# Surrogate-model predictions for materials that may not exist (not simulated directly)

| formula | symmetry | case | functional | result |
|---|---|---|---|---|
| BaMg2O3 | P-3m1, no. 164 | at 300 K | ML-r2SCAN | κL (isotopically pure) 3.5 W/(m·K) |
| BaSn2O5 | Cmce, no. 64 | - | ML-r2SCAN | lattice contribution to the thermal conductivity at 300 K (directional average, single isotope per element, r2SCAN + BTE) 3.4 W/(m·K) |
| Sn4Se3Te | Pm, no. 6 | temperature: 300 | ML-r²SCAN+rVV10 | lattice contribution to the thermal conductivity at 300 K (directional average, single isotope per element, r2SCAN + BTE) 1.35 W/(m·K) |
| Sr4(CN2)N2 | P21 | at 300 K | ML-r2SCAN | κL (isotopically pure) 1.13 W/(m·K) |
| CaBi2Te4 | R-3m, no. 166 | - | ML-r²SCAN+rVV10 | lattice contribution to the thermal conductivity at 300 K (directional average, single isotope per element, r2SCAN + BTE) 2.02 W/(m·K) |
| Cd2Zn2TeS3 | C2 | - | ML-r²SCAN+rVV10 | lattice contribution to the thermal conductivity at 300 K (directional average, single isotope per element, r2SCAN + BTE) 6.3 W/(m·K) |
| SrCaO2 | I41/amd, no. 141 | at 300 K | ML-r2SCAN | κL (isotopically pure) 7.1 W/(m·K) |
| Ba4SnF10 | I4/m, no. 87 | at 300 K | ML-r2SCAN | κL (isotopically pure) 1.61 W/(m·K) |
| MgMnAl2Se3S2 | P-42m, no. 111 | at 300 K | ML-r2SCAN | κL (isotopically pure) 11.3 W/(m·K) |
| Ag2CdGeS4 | I-42m, no. 121 | at 300 K | ML-r²SCAN+rVV10 | κL (isotopically pure) 0.65 W/(m·K) |
| CaTaAsO6 | Pna21, no. 33 | temperature: 300 | ML-r2SCAN | lattice contribution to the thermal conductivity at 300 K (directional average, single isotope per element, r2SCAN + BTE) 6.4 W/(m·K) |
| CsRbBa3IrTa3O13 | Cmcm, no. 63 | at 300 K | ML-r2SCAN | κL (isotopically pure) 4.7 W/(m·K) |
| Sr2GdRuO6 | P21/c | at 300 K | ML-r2SCAN | κL (isotopically pure) 2.99 W/(m·K) |
| La6Ga4O12S3 | Fd-3m, no. 227 | at 300 K | ML-r2SCAN | κL (isotopically pure) 2.20 W/(m·K) |
| Cd3Sn4Hg3Ge2P12 | I-4, no. 82 | at 300 K | ML-r²SCAN+rVV10 | κL (isotopically pure) 2.76 W/(m·K) |
| PbTi3O7 | C2/c, no. 15 | at 300 K | ML-r2SCAN | κL (isotopically pure) 2.81 W/(m·K) |
| Cd3Se2Te | Cc | - | ML-r²SCAN+rVV10 | lattice contribution to the thermal conductivity at 300 K (directional average, single isotope per element, r2SCAN + BTE) 3.3 W/(m·K) |
| Mg2SnSiAs4 | I-42m, no. 121 | temperature: 300 | ML-r²SCAN+rVV10 | lattice contribution to the thermal conductivity at 300 K (directional average, single isotope per element, r2SCAN + BTE) 14.7 W/(m·K) |
| Sr4ZrSn5O16 | Cm, no. 8 | - | ML-r²SCAN+rVV10 | lattice contribution to the thermal conductivity at 300 K (directional average, single isotope per element, r2SCAN + BTE) 6.5 W/(m·K) |
| Cu2B2Se3S | C2, no. 5 | - | ML-r²SCAN+rVV10 | lattice contribution to the thermal conductivity at 300 K (directional average, single isotope per element, r2SCAN + BTE) 7.8 W/(m·K) |
| Ba2ZrTeS4 | Pna21, no. 33 | - | ML-r²SCAN+rVV10 | lattice contribution to the thermal conductivity at 300 K (directional average, single isotope per element, r2SCAN + BTE) 0.96 W/(m·K) |
| SrNi3(GeO3)4 | R32, no. 155 | at 300 K | ML-r²SCAN+U | κL (isotopically pure) 5.9 W/(m·K) |
| Sm3LiSiS7 | P63, no. 173 | at 300 K | ML-r2SCAN | κL (isotopically pure) 2.52 W/(m·K) |
| Al2SiSe | P-1, no. 2 | at 300 K | ML-r²SCAN+rVV10 | κL (isotopically pure) 11.0 W/(m·K) |
| Ca2SeCl2 | R-3m | - | ML-r²SCAN+rVV10 | lattice contribution to the thermal conductivity at 300 K (directional average, single isotope per element, r2SCAN + BTE) 5.0 W/(m·K) |
| SiZrTeO6 | P-31c, no. 163 | at 300 K | ML-r²SCAN+U | κL (isotopically pure) 3.9 W/(m·K) |
| HoGa3Hg4Te6Br6Cl2 | P63/mmc | temperature: 300 | ML-r²SCAN+rVV10 | lattice contribution to the thermal conductivity at 300 K (directional average, single isotope per element, r2SCAN + BTE) 0.44 W/(m·K) |
| Au2CdGeS4 | Pmn21, no. 31 | temperature: 300 | ML-r2SCAN | lattice contribution to the thermal conductivity at 300 K (directional average, single isotope per element, r2SCAN + BTE) 1.04 W/(m·K) |
| BaReAsO7 | P21, no. 4 | at 300 K | ML-r2SCAN | κL (isotopically pure) 0.77 W/(m·K) |
| FeTh2Se5 | C2/c, no. 15 | at 300 K | ML-r2SCAN | κL (isotopically pure) 1.23 W/(m·K) |
| Sc4Al3GaO12 | Pnma, no. 62 | - | ML-r2SCAN | lattice contribution to the thermal conductivity at 300 K (directional average, single isotope per element, r2SCAN + BTE) 6.9 W/(m·K) |
| MgNiF4 | Pnc2, no. 30 | at 300 K | ML-r2SCAN | κL (isotopically pure) 11.9 W/(m·K) |